A substitutional magnesium impurity at the copper site (MgCu) in Cu3PSe3S (space group Cm) was studied in ML-r2SCAN with HSE06 band edges (remark: further charges may be stable), where its transition level above valence band (+1/0) equals 1.09 eV. Within ML-r2SCAN, a (100)-oriented surface of AgAlI4 (space group I-4) is found to have a surface energy of 0.09 J/m2.